About these data: all values are estimated by a machine-learned model of the named method and are neither calculated nor measured. Some random noise has been added.

The surrogate r2SCAN functional places the interface segregation energy (lowest-energy interface site minus semiconductor bulk site) for interstitial N at the interface of Re on SiGe(110) (remark: an idealized interface) at -1.7 eV.
In the surrogate HSE06 description of a complex of chlorine replacing oxygen and silicon replacing oxygen in Cu2O (Pn-3m, No. 224), the complex binding energy (neutral pair from neutral constituents, energy released on pairing) is 2.18 eV.
The entry for a molybdenum vacancy neighboring an interstitial fluorine atom (V_Mo–Fᵢ) in 2H-MoS₂ (P6₃/mmc) records the surrogate HSE06 binding energy (energy cost of separating the pair) for neutral pair from neutral constituents as 1.6 eV.
For the vacancy-centred N3GaV cluster in Ge, we find the surrogate HSE06 total neutral-cluster binding energy to be 5.4 eV.
